Learned estimates of DFT results

With ML-G0W0 with spin-orbit coupling, we obtain for TlPb2NbO6 [I4/m, #87] an estimated band-gap energy of 2.39 eV.
Calculations on the Ge0.625Si0.375–GaAs heterointerface grown on AlAs(110) with ML-HSE06 with spin–orbit coupling (remark: this method failed a lab check) yield a conduction-band offset (GaAs minus Si0.375Ge0.625) of 0.07 eV.
Calculations on single-layer phosphorene contacted by CoSi2(110) with ML-r2SCAN+rVV10 with HSE06 band edges (remark: this method failed a lab check) yield an n-type SBH of 0.58 eV.
With ML-r2SCAN+rVV10, we obtain for a-Zn-Mg-Ga-W-O (cation ratio Zn:Mg:Ga:W = 61:17:13:9) (remark: a learned potential made the glass) a gravimetric density of 5.45 g/cc.
Calculations on monoclinic Ir4Si5(100) on a half-Heusler LiAlGe(110) substrate with ML-r2SCAN+rVV10 with HSE06 band edges (remark: this method failed a lab check) yield an n-type SBH of 0.32 eV.
With ML-HSE06 hybrid DFT, we obtain for Al incorporated on the Si sublattice in MnGaSi [P4/nmm, #129] (remark: further charges may be stable) a (0/-) thermodynamic transition level above the valence band edge of 0.08 eV.
With ML-r2SCAN meta-GGA, we obtain for a neutral N vacancy defect in ZnSiN2 (zinc silicon nitride) [R-3m, #166] (N-rich limit) an energy of formation of 3.05 eV.
With ML-r2SCAN meta-GGA, we obtain for the (0 1 1) surface plane of Sm2W3Ge4 [P21/c, #14] a workfunction of 3.39 eV.
Calculations on the interface between In(101) and SnO(001) with ML-r2SCAN+rVV10 with HSE06 band edges yield an n-type SBH of -0.36 eV.
Calculations on the (1 0 0) surface plane of FAu [P4/nmm, #129] with ML-r2SCAN meta-GGA yield a specific surface energy of 0.32 J/m².
With ML-r2SCAN+rVV10 with HSE06 band edges, we obtain for trigonal Ag2F(01-11) on a cubic CaO(100) substrate, coincidence cell 2 (remark: this method failed a lab check) an n-type SBH of 3.48 eV.
With ML-r2SCAN+rVV10 with HSE06 band edges, we obtain for a Ce vacancy defect in CeGeTe4 [Cmc21, #36] (in the growth limit that most favours this defect) (remark: further charges may be stable) an E_form (E_F at midgap) of 1.29 eV.
With ML-r2SCAN+rVV10, we obtain for single-layer MoTe2 contacted by ZrSiTe a W_ad (unrelaxed) of 0.29 J/m².
With ML-RPBE, we obtain for the (10-11) surface plane of Ca3Ag3Au [R-3, #148] a RPBE adsorption energy of C of 3.59 eV.
With ML-r2SCAN meta-GGA, we obtain for largely disordered Lu3Nb deposited on Al2O3 (remark: a learned potential made the glass; this method failed a lab check) a gate electrode EWF of 3.31 eV.
With ML-r2SCAN+U, we obtain for CaY2TiO6 [P42/nnm, #134] (remark: without LO-TO splitting) a highest phonon wavenumber at q = 0 (without LO–TO splitting) of 778 cm^-1.
With ML-r2SCAN+rVV10, we obtain for the (1 1 0) surface plane of chalcopyrite BeGeN2 a VBM depth below vacuum of 6.26 eV.
Calculations on V on Cu's site in CuAlCl4 [P-42c] with ML-HSE06 hybrid DFT (remark: further charges may be stable) yield a (0/-) thermodynamic transition level above the valence band edge of 3.85 eV.
With ML-r2SCAN meta-GGA, we obtain for CdAu on amorphous SiO2 (remark: a learned potential made the glass) a W_sep (unrelaxed) of 0.18 J/m².
With ML-r2SCAN meta-GGA, we obtain for Ca3Ga2As4 [C2/c, #15] (300 K) a lattice thermal conductivity without isotope scattering of 1.62 W m-1 K-1.
Calculations on the (1 1 0) surface plane of Zn3MoN4 [Pmn21, #31] with an ML model of the study of adsorption in HSE06+D4 (starting from r2SCAN's structures) yield an adsorption energy ΔE_H calculated with HSE06+D4 of 0.11 eV.
Calculations on the interface between Al(111) and diamond-type C(111) with ML-r2SCAN+rVV10 with HSE06 band edges yield an n-type SBH of 3.90 eV.
With ML-r2SCAN+rVV10, we obtain for a-Se-Sb-Ge (34 at.% Sb and 25 at.% Ge, balance Se) (remark: a learned potential made the glass) an E of 27.5 GPa.
Calculations on the (102) surface of CaBi2RhO6 [P21/c] with ML-r2SCAN+U+rVV10 yield a workfunction of 4.72 eV.
With ML-HSE06 hybrid DFT, we obtain for the (010) surface of BiTl2O2(AsO4) [Cmc21] (from the bulk band edges) a VBM depth below vacuum of 6.40 eV.
Calculations on LaPtZn2Ge [Imm2, #44] with ML-r2SCAN meta-GGA yield an elastic shear modulus of 36.0 GPa.
With ML-r2SCAN meta-GGA, we obtain for La5Ru2Ag2 [Cmce, #64] an incompressibility of 50.0 GPa.
With ML-r2SCAN+rVV10 with HSE06 band edges, we obtain for the interface between Fe(110) and Sr-ended SrHfO3(101) an n-type SBH of 1.97 eV.
With ML-r2SCAN meta-GGA, we obtain for Ti4AlGaN6 [Pm, #6] an elastic shear modulus of 152 GPa.
Calculations on Sc3Se5 [C2/m, #12] with ML-r2SCAN+rVV10 yield an estimated band-gap energy of 0.49 eV.
Calculations on tetragonal Rb2HgO2(001) with a cubic LiCl(100) overlayer with ML-r2SCAN+rVV10 (remark: this method failed a lab check) yield an ideal work of separation of 0.16 J/m².
With ML-r2SCAN meta-GGA, we obtain for dilute-limit Sn incorporation in ω-hafnium metal a solution energy E_sol (elemental solute reference) of -0.74 eV.